According to ML-r2SCAN+rVV10, monolayer HfSe2 on Ti(10-11) has a rigid work of separation of 2.43 J m⁻².
According to ML-HSEsol, Mg6InGaBi3Sb3 (P-4m2) (remark: without LO-TO splitting) has a highest Γ-point phonon frequency of 267 cm^-1.
At the ML-r²SCAN level, the (210) surface of Ce2Ni2Zn (P4/mbm) shows an E_surf of 1.14 J m⁻².
According to ML-r2SCAN+rVV10, C16H20I2FeMnN6O2 (P-1) has an electron effective mass m* of 15.9 m0.
According to ML-HSE06 + spin-orbit coupling, Hg0.25Zn0.5625Cd0.1875S0.5625Se0.25Te0.1875/In0.4375Ga0.5625As0.8125P0.1875 on GaAs(001) (remark: this method failed a lab check) has a conduction-band edge of the second layer above that of the first layer of 0.17 eV.
According to ML-r2SCAN+rVV10 with HSE06 band edges, single-layer BiOBr supported on As(01-12) (remark: this method failed a lab check) has a Schottky barrier Φn of -0.21 eV.
At the ML-r2SCAN+U level, Y2AmCuS2O13 (I4/mmm) shows a K0 of 118 GPa.
According to ML-r2SCAN+rVV10, Na2HgSnS4 (I-4) has a K0 of 31.8 GPa.
At the ML-HSE06 level, PRhO4 (I4_1md) shows a ΔEf of -1.53 eV per atom.
At the ML-r2SCAN+rVV10 level, the Ti-terminated tetragonal perovskite-type PbTiO3(100)/RuAl(110) interface (remark: this method failed a lab check) shows a W_sep of 1.73 J m⁻².
According to an ML model of a dielectric-dependent hybrid + spin-orbit coupling, β-AlIn0.25Ga0.75O3/β-AlGaO3 on β-Al0.5Ga1.5O3(010) (remark: this method failed a lab check) has a conduction-band edge of the second layer above that of the first layer of 0.51 eV.
At the ML-r2SCAN+rVV10 with HSE06 band edges level, La2O2S(0001) with an AlP(111)A overlayer shows a valence-band edge of the film above that of the substrate of 1.87 eV.